## LaScO3/CaTiO3 heterojunction, coherently strained to (001)-oriented Sr0.5Pb0.5Zr0.5Ti0.5O3
an ML model of a dielectric-dependent hybrid with spin–orbit coupling results
remark: this method failed a lab check
hole barrier from the first layer into the second: -0.17 eV

## amorphous Cu41B38In21 oxide
ML-r2SCAN+rVV10 results
remark: a learned potential made the glass
Young's modulus: 73 GPa

## orthorhombic PtSi(011) on cubic RbH(100)
ML-r2SCAN+rVV10 with HSE06 band edges results
remark: this method failed a lab check
electron barrier: 1.29 eV

## amorphous Al0.8Ba0.2O0.85N0.37 on GaN
ML-r2SCAN with hybrid band edges results
remark: a learned potential made the glass; this method failed a lab check
electron barrier: 1.78 eV

## amorphous Hf77Co12La11 oxide
ML-r2SCAN+rVV10 results
remark: a learned potential made the glass
density: 8.79 g/cm³

## Zr5Ru2Sn (#140)
ML-r2SCAN results
predicted band gap: 0.00 eV

## Ca6ScAs5(100) (#107), from the bulk band edges
ML-r2SCAN results
ionization energy: 3.80 eV

## amorphous Sb48Zr30Al22 oxynitride with 24% N
an ML model of a learned potential results
density: 4.94 g/cm³

## Ni (#225), Ir at infinite dilution
ML-r2SCAN results
heat of solution from its element: 0.13 eV

## amorphous Na50Hf50 oxide
ML-r2SCAN with HSE06's shift results
remark: a learned potential made the glass; this method failed a lab check
predicted Tauc gap: 5.17 eV

## P-62m TaN(11-20) on F-43m BP(110)
ML-r2SCAN+rVV10 results
remark: this method failed a lab check
work of separation: 1.82 J/m²

## InAlN (In fraction 0.3125)/GaN heterojunction, coherently strained to (0001)-oriented Al0.9375Ga0.0625N
ML-HSE06 with spin–orbit coupling results
remark: this method failed a lab check
electron barrier from the first layer into the second: 0.33 eV

## SrCaCuScO3S (#129), calculated at 300 K
ML-r2SCAN results
isotopically pure lattice thermal conductivity: 2.09 W/(m K)

## HfZrAsP (P63mc)
ML-r2SCAN results
formation energy: -1.40 eV/atom

## CaZnAs (C2/m), As on Zn's site
ML-HSE06 results
remark: further charges may be stable
transition level above valence band (+1/0): 0.35 eV

## Sr4SiP4 (#218)
ML-r2SCAN results
mean electron effective mass: 1.19 m_e

## amorphous Hf0.6Si0.4O2 on Si3Ge
ML-r2SCAN with hybrid band edges results
remark: a learned potential made the glass; this method failed a lab check
electron barrier: 2.23 eV

## amorphous ZrO2 covered by crystalline TaAlC2, interfacial oxygen 7 nm⁻²
ML-r2SCAN results
remark: a learned potential made the glass; this method failed a lab check
effective work function: 3.89 eV

## Mn2Pd5Al (#65)
ML-r2SCAN results
plasma frequency: 4.14 eV

## Sr2GdTaO6 (#14)
ML-r2SCAN results
electronic permittivity: 4.13

## Pr2CoSnO6 (P21/c)
ML-HSE06 results
remark: 4f levels left out
predicted band gap: 4.11 eV

## glassy SiO2-SrO-Al2O3 (molar ratio 88.2:9.2:2.6)
ML-r2SCAN+rVV10 results
remark: a learned potential made the glass
density: 2.48 g/cm³

## ZnCdSe (Zn fraction 0.5)/GaAsSb (Sb fraction 0.125) heterojunction, coherently strained to (001)-oriented In0.25Al0.75Sb
ML-HSE06 with spin–orbit coupling results
remark: this method failed a lab check
electron barrier from the first layer into the second: -0.33 eV

## Cu3NiO(PO4)2 (#14), neutral phosphorus vacancy (V(P)), P-rich limit
ML-r2SCAN+U results
formation energy: 11.89 eV